Estimated by a model fitted to DFT

Crystal, Symmetry, System, Theory, Remark, Result
zinc-blende SiGe, F-43m, "interstitial Na complexed with interstitial Na, ordered alloy structure", estimated HSE06 hybrid DFT, -, "E_b (neutral pair from neutral constituents, isolated defects minus complex) 0.04 eV"
cubic Y2O3, Ia-3, Cl on O's site next to Sb on Y's site, estimated HSE06 hybrid DFT, shallow levels aren't counted, (1-/2-) level relative to the valence band maximum 5.11 eV
Al2O3, C2/m, "Si migration by the interstitial mechanism, θ-phase, charge +2", surrogate r2SCAN meta-GGA, -, migration barrier 0.91 eV
zirconium(IV) silicate, I4_1/amd, Al substituting for Zr complexed with Mo substituting for Zr, surrogate HSE06 hybrid DFT, shallow levels aren't counted, (1-/2-) level relative to the valence band maximum 5.4 eV
baddeleyite-type hafnium(IV) oxide, -, interstitial Li complexed with a native O interstitial, ML-HSE06 hybrid DFT, shallow levels aren't counted, (2+/1+) level relative to the valence band maximum 0.6 eV
monoclinic gallium sesquioxide, -, O antisite on the Ga site complexed with S substituting for O, ML-HSE06 hybrid DFT, shallow levels aren't counted, (1-/2-) level relative to the valence band maximum 3.85 eV
aluminium nitride, -, Sr substituting for Al complexed with interstitial vanadium, ML-predicted HSE06 hybrid DFT, -, "E_b (neutral pair from neutral constituents, isolated defects minus complex) 4.1 eV"
Sc2O3, Ia-3, "Mn migration by the interstitial mechanism, bixbyite, charge 0", ML-r2SCAN meta-GGA, -, migration barrier 0.72 eV
gallium mononitride, -, C substituting for N complexed with interstitial Co, ML-predicted HSE06 hybrid DFT, -, "E_b (neutral pair from neutral constituents, isolated defects minus complex) 3.29 eV"
hafnium zirconate, Pc, "Li substituting for Hf complexed with a native O interstitial, ordered alloy structure", estimated HSE06 hybrid DFT, shallow levels aren't counted, (0/1-) level relative to the valence band maximum 1.35 eV
gallium monophosphide, -, Ca substituting for Ga complexed with Cl substituting for P, surrogate HSE06 hybrid DFT, -, "E_b ((Ca_Ga-Cl_P) (q = -1) formed from Ca_Ga (q = -1) + Cl_P (q = 0), isolated defects minus complex) 0.64 eV"
β-trisilicon tetranitride, P6_3/m, C substituting for Si complexed with P substituting for N, ML-HSE06 hybrid DFT, shallow levels aren't counted, (1-/2-) level relative to the valence band maximum 4.11 eV